Estimates, from a fitted model

Each compound, then its ML-estimated band gap energy [eV]
Y<sub>1.4</sub>Al<sub>0.6</sub>O<sub>3</sub> = 6.3
CsH<sub>3</sub>Se<sub>1.92</sub>C<sub>0.08</sub>O<sub>6</sub> = 4.8
TlTmSe4 = 1.2
Sn<sub>0.4</sub>Mn<sub>0.6</sub>O<sub>2</sub> = 1.8
Mo<sub>0.32</sub>W<sub>0.68</sub>S<sub>2</sub> = 2.0
Li<sub>2</sub>CeZrNbN<sub>5</sub> = 1.9
Ga2Se2.88Co0.12 = 2.0
CsS<sub>2</sub>Si (P2<sub>1</sub>/c, monoclinic) = 4.0
Sc<sub>0.37</sub>Al<sub>0.63</sub>N = 4.5
Si<sub>0.97</sub>Ge<sub>0.03</sub> = 1.1
GaV<sub>4</sub>S<sub>4.8</sub>Se<sub>3.2</sub> (F-43m, cubic) = 0.19
AsS<sub>0.99</sub>O<sub>0.01</sub> (P2<sub>1</sub>/c, monoclinic) = 2.4
NdV<sub>0.3</sub>P<sub>0.7</sub>O<sub>4</sub> = 3.6
Sr<sub>2</sub>BAlSe<sub>5</sub> = 2.9
Na<sub>0.96</sub>Ti<sub>1.4</sub>Rh<sub>0.6</sub>O<sub>4</sub> = 1.8
Sm24TmO39 = 4.9
K<sub>2</sub>V<sub>2</sub>Co<sub>0.95</sub>Mn<sub>0.05</sub>O<sub>7</sub> = 1.8
FeAs<sub>0.8</sub>Sb<sub>0.2</sub>Se = 0.25
Cs<sub>2</sub>Hg(SeS<sub>3</sub>)<sub>2</sub> = 2.3
P-421c Ba2MnSe4 = 1.1
LiLaGeS4 = 3.2
CuTlHF<sub>6</sub> = 3.5
Ba<sub>4</sub>In<sub>4</sub>Se<sub>12</sub>Sn = 2.1
Sb<sub>2</sub>Te<sub>0.15</sub>Se<sub>2.85</sub> = 1.0
Cu<sub>1.92</sub>O<sub>0.96</sub>S<sub>0.024</sub>Cl<sub>0.096</sub> = 2.5
CaGeN<sub>2</sub> = 3.7
Mn3Ho2Cu2Se1.5S0.5O5 = 2.3
BaTaPO<sub>6</sub> = 4.3
CsMg<sub>0.29</sub>W<sub>1.71</sub>O<sub>6</sub> = 3.5
Sr<sub>0.01</sub>Ca<sub>0.99</sub>MgGe<sub>2</sub>O<sub>6</sub> = 5.5
Nd<sub>0.05</sub>La<sub>0.95</sub>NbO<sub>4</sub> = 4.4
PIrS = 1.7